Task: estimate the ML-r2SCAN+rVV10 result for a neutral missing gallium atom (VGa) in Ga2AsP [#115] (μ_Ga at the Ga-rich limit).
Answer: unrelaxed formation energy 4.5 eV

Task: estimate the ML-r2SCAN shifted to the HSE06 gap result for GaMnNd3S7 [#173].
Answer: refractive index at 589 nm (across c) 2.7

Q: What does ML-r²SCAN give for Ca2Al3 [P4mm]?
A: The reflectance (633 nm) is 62 %.

Q: What does ML-r²SCAN give for CoZr6LuSe4 [#12]?
A: The lowest plasma frequency is 1.4 eV.

Task: estimate the ML-r2SCAN shifted to the HSE06 gap result for LiHo(CO3)2 [C2/c].
Answer: refractive index at long wavelengths 1.7

Task: estimate the ML-r²SCAN result for BaSiF6 [Cmme].
Answer: r2SCAN gap without the coupling 8.4 eV

Q: What does ML-r²SCAN give for Sr3CaO4 [#58]?
A: The electron mass (along c) is 0.6 m_e.

Q: What does ML-r²SCAN give for Rh4GeP [#166]?
A: The lowest plasma frequency is 6.4 eV.